Approximate values from a learned model for materials that may not exist (not first-principles results)

Ba2Sr8Al [C2/m] / ML-r²SCAN / elastic constant (C13) 4 GPa